Estimates for ideal, clean interfaces

- ZnO(0001)B (P6₃mc) with a Ta₃AlC₂(0001) (P6₃/mmc) overlayer: surrogate r2SCAN+rVV10 (remark: this method failed a lab check: work of separation) ideal work of separation 4.06 J/m2
- I4/mmm ZrH2(101) on Fd-3m LiZn(100): surrogate r2SCAN+rVV10 ideal work of separation 1.74 J/m2
- P63/mmc Co(0001) on Pnnm CuSe2(010): surrogate r2SCAN+rVV10 ideal work of separation 2.16 J/m2
- HoS(100) (Fm3̄m) with a TiB(101) (Pnma) overlayer: surrogate r2SCAN+rVV10 ideal work of separation 2.29 J/m2
- CuAu₃(111) (Pm3̄m) with a Li(110) (Im3̄m) overlayer: surrogate r2SCAN+rVV10 ideal work of separation 2.41 J/m2
- PbI₂(0001) (P6₃mc) with an Al₂O₃(011̄2) (R3̄c) overlayer: surrogate r2SCAN+rVV10 ideal work of separation 0.27 J/m2
- I4/mcm Zr2Si(211) on Cmc21 ZrGeTe4(010): surrogate r2SCAN+rVV10 (remark: this method failed a lab check: work of separation) ideal work of separation 1.36 J/m2
- V₅Si₃(100) (I4/mcm) with a TiSi₂(111) (Fddd) overlayer: surrogate r2SCAN+rVV10 ideal work of separation 4.34 J/m2
- CsH(110) (Fm3̄m) with an InSb(100) (F4̄3m) overlayer: surrogate r2SCAN+rVV10 ideal work of separation 0.67 J/m2
- NaHF₂(112̄0) (R3̄m) with a CuSbS₂(001) (Pnma) overlayer: surrogate r2SCAN+rVV10 ideal work of separation 0.26 J/m2
- ErMg(111) (Pm3̄m) with a W(100) (Im3̄m) overlayer: surrogate r2SCAN+rVV10 ideal work of separation 3.62 J/m2
- Pm-3m NiAl(110) on P63/mmc LaSeF(10-10): surrogate r2SCAN+rVV10 (remark: this method failed a lab check: work of separation) ideal work of separation 0.49 J/m2
- Au(100) (Fm3̄m) with a LaTe(100) (Fm3̄m) overlayer: surrogate r2SCAN+rVV10 ideal work of separation 1.87 J/m2
- PaIr₃(100) (Pm3̄m) with a Zr₅Al₃C(101̄0) (P6₃/mcm) overlayer: surrogate r2SCAN+rVV10 ideal work of separation 5.45 J/m2
- Im-3m Mo(110) on Pbam Ru5Si3(010): surrogate r2SCAN+rVV10 ideal work of separation 4.93 J/m2
- Hf₂S(0001) (P6₃/mmc) with a CoGe₂(111) (Cmce) overlayer: surrogate r2SCAN+rVV10 ideal work of separation 3.77 J/m2
- LiF(100) (Fm3̄m) with a Co₂MnGa(100) (Fm3̄m) overlayer: surrogate r2SCAN+rVV10 (remark: this method failed a lab check: work of separation) ideal work of separation 0.71 J/m2
- Cu₃Sn(001) (Pmmn) with a Ti₅Se₄(110) (I4/m) overlayer: surrogate r2SCAN+rVV10 ideal work of separation 1.05 J/m2
- InSb(100) (F4̄3m) with a SrTl(100) (Pm3̄m) overlayer: surrogate r2SCAN+rVV10 (remark: this method failed a lab check: work of separation) ideal work of separation 1.39 J/m2
- InGaSb₂(100) (P4̄m2) [zincblende (110)] with a ZrGe₂(010) (Cmcm) overlayer: surrogate r2SCAN+rVV10 (remark: this method failed a lab check: work of separation) ideal work of separation 1.32 J/m2
- Pnma IrSi(011) on P4/n SrBr2(110): surrogate r2SCAN+rVV10 (remark: this method failed a lab check: work of separation) ideal work of separation 0.55 J/m2
- ScB₁₂(110) (Fm3̄m) with a LiGa(110) (Fd3̄m) overlayer: surrogate r2SCAN+rVV10 ideal work of separation 2.74 J/m2
- Fm-3m Pt(111) on Fd-3m Bi2Ru2O7(100): surrogate r2SCAN+rVV10 ideal work of separation 1.72 J/m2
- Fd-3m ScNi2(110) on P63/mcm Zr5Ge3(10-10): surrogate r2SCAN+rVV10 ideal work of separation 3.57 J/m2